Machine-learning estimates, not calculations

Compound	Symmetry	Case	Functional	Remark	Result
SiC	P63mc	Mo migration by the interstitial mechanism, 4H, charge +3	ML-estimated HSE06	-	kinetic barrier to long-range diffusion 3.02 eV
Si3N4	P63/m	interstitially diffusing Cd carrying total charge +2, β-phase	ML-predicted r2SCAN	-	kinetic barrier to long-range diffusion 0.09 eV
α-Al2O3	R-3c	Ba at an Al site paired with O at an Al site	estimated HSE06	shallow levels aren't counted	-5/-6 charge-state transition energy above the VBM 7.91 eV
orthorhombic Si2N2O	-	Lu replacing a Si atom next to interstitial Cu	ML-HSE06	shallow levels aren't counted	energy of the 0/-2 transition above the valence band top 5.36 eV
beta-Ga2O3	C2/m	complex of substitutional Cu on the Ga sublattice and La on the Ga site	ML-HSE06	-	energy gain upon Cu_Ga(-2) + La_Ga(0) → Cu_Ga–La_Ga(-2) 0.24 eV
ZrO2	P21/c	interstitial N atoms with charge +5, monoclinic	estimated r2SCAN	-	migration barrier 1.71 eV
α-quartz SiO2	-	complex of a C atom occupying a Si site and a Fe interstitial	estimated HSE06	-	binding energy associated with C_Si(0) + Fe_i(+1) → C_Si–Fe_i(+1) 0.81 eV
GeO2	P42/mnm	Co migration by the interstitial mechanism, rutile, charge +1	ML-estimated HSE06	-	long-range migration barrier 0.49 eV
MoS2	-	Sb_i in charge state +3, bulk 2H	ML-estimated r2SCAN	-	migration barrier 1.49 eV
Ni	Fm-3m	P hopping via vacancies, fcc, on Ni's site, paired with a vacancy of Ni	surrogate r2SCAN	-	diffusion barrier 1.19 eV
wurtzite GaN	-	extra Fe atom between lattice sites as a nearest neighbour of interstitial Na	ML-estimated HSE06	shallow levels aren't counted	charge transition level (+3/+2) below the conduction band minimum 2.73 eV
polar orthorhombic HfO2	Pca21	one Se atom in place of a host O atom in the first coordination shell of interstitial F	ML-estimated HSE06	-	energy lowering upon pairing, Se_O(+4) + F_i(+1) → Se_O–F_i(+5) 1.99 eV
bixbyite In2O3	-	P_In-Si_O complex	ML-HSE06	-	pair binding energy at total charge +2 2.14 eV
cubic diamond (C)	-	vacancy of C next to interstitial Li	surrogate HSE06	-	pair binding energy (v_C(-2) + Li_i(0) → v_C–Li_i(-2)) 6.71 eV
zinc-blende ZnS	F-43m	C replacing a S atom next to a S vacancy	ML-HSE06	-	charge-conserving binding energy for C_S(0) + v_S(+2) → C_S–v_S(+2) 0.49 eV
B1 MgO	-	beryllium replacing a magnesium atom paired with nitrogen in place of one oxygen atom	ML-estimated HSE06	-	binding energy of the pair in charge state +1 0.92 eV